Predictions of a model fitted to DFT for materials that may not exist (not calculations)

[ML-r2SCAN+U] Hg2NiPoO6 (R-3): estimated band-gap energy = 0.00 eV
[ML-r2SCAN+U] iron thorium oxide Fe2Th2O7 (P2_1/c): estimated band-gap energy = 2.68 eV
[ML-r2SCAN] C15PtSi16 (R3): estimated band-gap energy = 0.21 eV
[ML-r2SCAN] LaCu4Sn6 intermetallic (P3m1): estimated band-gap energy = 0.00 eV
[ML-r2SCAN+U] Li5Sr7O16 (Pnnm): estimated band-gap energy = 1.47 eV
[ML-r2SCAN+rVV10] strontium mercury nitride Sr3HgN (Pm-3m): estimated band-gap energy = 0.00 eV
[ML-r2SCAN] NiCo3Sb3S5 (R3): estimated band-gap energy = 0.00 eV
[ML-r2SCAN] scandium niobium mercury boride Sc2Nb3Hg4B8 (P-3m1): estimated band-gap energy = 0.00 eV
[ML-r2SCAN+rVV10] RhIn5S4 (P-3): estimated band-gap energy = 0.00 eV
[ML-r2SCAN] Cr3CAs (Cmcm): estimated band-gap energy = 0.00 eV
[ML-r2SCAN] Ca3Au4In (R-3m): estimated band-gap energy = 0.00 eV
[ML-r2SCAN] lutetium bismuth oxide LuBiO4 (I4_1/a): estimated band-gap energy = 1.16 eV
[ML-r2SCAN] RbSbO3 (R3c): estimated band-gap energy = 1.98 eV
[ML-r2SCAN] Ge2SiO6 (P2/c): estimated band-gap energy = 4.37 eV
[ML-r2SCAN] MgAu10 (C2/m): estimated band-gap energy = 0.00 eV
[ML-r2SCAN+rVV10] ZnAl4As4S (R3m): estimated band-gap energy = 1.74 eV